Tl2MnSiP4 (#1)
functional: ML-r2SCAN+rVV10
estimated bandgap energy: 0.29 eV

La3Mg14Sn6Pt2 (Pmm2)
functional: ML-r²SCAN
formation energy: -0.53 eV atom⁻¹

two-layer Fe3Se4 slab
functional: ML-r2SCAN+rVV10
remark: this method failed a lab check
interlayer separation energy: 0.378 J m-2

BeZnSi2P4 (#82), missing P atom
functional: ML-DD-RSH-CAM
remark: further charges may be stable
(1+/0) charge transition level above the VBM: 0.91 eV